Rough figures, taken from calculations and perturbed at random.

For the formation energy ΔE<sub>f</sub> per vacancy of vacancy-mediated titanium diffusion on the rhodium sublattice in Rh, approximate r2SCAN meta-GGA yields 1.51 eV.
Q: What is the approximate r2SCAN meta-GGA formation energy ΔE<sub>f</sub> per vacancy for Cu migration by the vacancy mechanism in Ti (P63/mmc, hcp, on Ti's site, paired with a vacancy of Ti)? A: about 2.87 eV.
For vacancy-mediated cobalt diffusion on the ruthenium sublattice in Ru, we find the approximate r2SCAN meta-GGA formation energy ΔE<sub>f</sub> per vacancy to be 2.5 eV.
Approximate r2SCAN meta-GGA | vacancy-mediated cobalt diffusion on the platinum sublattice in Pt (remark: In r2SCAN the guest polarises the host, so that the supercell has 24 Bohr magnetons at the lowest form, and 20 at the saddle; The program warned of saddle_point at the lowest form or on the highest hop, so an electronic state may not be the lowest) | formation energy ΔE<sub>f</sub> per vacancy | about 0.19 eV
The approximate r2SCAN meta-GGA formation energy ΔE<sub>f</sub> per vacancy for vacancy-mediated gold diffusion on the tantalum sublattice in bcc Ta is 3.1 eV.
Within approximate r2SCAN meta-GGA, the formation energy ΔE<sub>f</sub> per vacancy for Mn migration by the vacancy mechanism in Ti (P63/mmc, hcp, on Ti's site, paired with a vacancy of Ti) comes to 2.15 eV.
Here the formation energy ΔE<sub>f</sub> per vacancy for vacancy-mediated niobium diffusion on the tungsten sublattice in W is given by approximate r2SCAN meta-GGA as about 3.60 eV.
We report the approximate r2SCAN meta-GGA formation energy ΔE<sub>f</sub> per vacancy for vacancy-mediated molybdenum diffusion on the titanium sublattice in hcp Ti as about 2.32 eV.
With approximate r2SCAN meta-GGA, the formation energy ΔE<sub>f</sub> per vacancy for vacancy-mediated silicon diffusion on the titanium sublattice in hcp Ti is about 2.37 eV.
The approximate r2SCAN meta-GGA prediction for the formation energy ΔE<sub>f</sub> per vacancy of vacancy-mediated aluminum diffusion on the gold sublattice in Au is 0.31 eV.
Checked the approximate r2SCAN meta-GGA formation energy ΔE<sub>f</sub> per vacancy for Co migration by the vacancy mechanism in Ir (Fm-3m, fcc, on Ir's site, paired with a vacancy of Ir) and got 1.8 eV.
The approximate r2SCAN meta-GGA value of the formation energy ΔE<sub>f</sub> per vacancy for vacancy-mediated nickel diffusion on the silver sublattice in Ag is 1.1 eV.
Going by approximate r2SCAN meta-GGA, the formation energy ΔE<sub>f</sub> per vacancy for vacancy-mediated molybdenum diffusion on the platinum sublattice in Pt should be 0.51 eV.
Method: approximate r2SCAN meta-GGA; property: formation energy ΔE<sub>f</sub> per vacancy; structure: Sn migration by the vacancy mechanism in Rh (Fm-3m, fcc, on Rh's site, paired with a vacancy of Rh); value: 1.92 eV.
Estimated formation energy ΔE<sub>f</sub> per vacancy for Pd migration by the vacancy mechanism in Cu (Fm-3m, fcc, on Cu's site, paired with a vacancy of Cu) (approximate r2SCAN meta-GGA): about 1.02 eV.
Approximate r2SCAN meta-GGA predicts the formation energy ΔE<sub>f</sub> per vacancy for vacancy-mediated zinc diffusion on the tantalum sublattice in bcc Ta to be about 3.08 eV.
Approximate r2SCAN meta-GGA puts the formation energy ΔE<sub>f</sub> per vacancy for Si migration by the vacancy mechanism in Au (Fm-3m, fcc, on Au's site, paired with a vacancy of Au) at 0.62 eV.
